A fitted model's guesses for known or invented materials (not simulated directly):

When HfB2 on CdZnTe2(110) is calculated with ML-r²SCAN with HSE06 band edges (remark: this method failed a lab check), the electron barrier is 0.42 eV.
When Pt₃Sn on AlSb (001) is calculated with ML-r²SCAN with HSE06 band edges (remark: this method failed a lab check), the electron barrier is 0.99 eV.
We ran ML-r²SCAN with HSE06 band edges on VCoSi on AlGaN₂ (0001) (remark: this method failed a lab check) and found that its electron barrier is 1.27 eV.
We ran ML-r²SCAN with HSE06 band edges on TaNi₂ on SiGe (001) (remark: this method failed a lab check) and found that its electron barrier is 0.67 eV.
We ran ML-r²SCAN with HSE06 band edges on Y₂Au on AlN (000-1) (remark: this method failed a lab check) and found that its electron barrier is 2.06 eV.
We ran ML-r²SCAN with HSE06 band edges on Nb₃Se₄ on α-Ga₂O₃ (0001) (remark: this method failed a lab check) and found that its electron barrier is 1.07 eV.
When Fe₃Ge on SiGe (001) is calculated with ML-r²SCAN with HSE06 band edges (remark: this method failed a lab check), the electron barrier is 0.65 eV.
We ran ML-r²SCAN with HSE06 band edges on IrSn2 on Si(001), with segregated Ti (remark: this method failed a lab check) and found that its electron barrier is 0.56 eV.
When ZrNi₂Ga on AlGaSb₂ (001) is calculated with ML-r²SCAN with HSE06 band edges (remark: this method failed a lab check), the electron barrier is 0.37 eV.
When Ti₂N on F-terminated diamond (111) is calculated with ML-r²SCAN with HSE06 band edges (remark: this method failed a lab check), the electron barrier is 0.79 eV.
We ran ML-r²SCAN with HSE06 band edges on Zr₅Ge₃ on N-terminated diamond (111) (remark: this method failed a lab check) and found that its electron barrier is 1.00 eV.
When Ta₂C on InGaP₂ (001) is calculated with ML-r²SCAN with HSE06 band edges (remark: this method failed a lab check), the electron barrier is 0.67 eV.
When Zr2Rh on Ga2AsSb(110) is calculated with ML-r²SCAN with HSE06 band edges (remark: this method failed a lab check), the electron barrier is 0.03 eV.
When Ni3Si on BAs(001) is calculated with ML-r²SCAN with HSE06 band edges (remark: this method failed a lab check), the electron barrier is 1.41 eV.
We ran ML-r²SCAN with HSE06 band edges on ScZn on Ge (111) (remark: this method failed a lab check) and found that its electron barrier is 0.34 eV.
When PtSn on 6H-SiC (000-1) is calculated with ML-r²SCAN with HSE06 band edges (remark: this method failed a lab check), the electron barrier is 0.99 eV.